# Estimates from a network trained on simulations (not first-principles results)

Calculations on the (110) surface of Ca3Tl (Fm-3m) with ML-r2SCAN yield a surface energy per unit area of 0.5 J/m².

Calculations on a MoTaCa2O6(001) slab (#11) with ML-r²SCAN+U yield a surface energy per unit area of 1.4 J/m².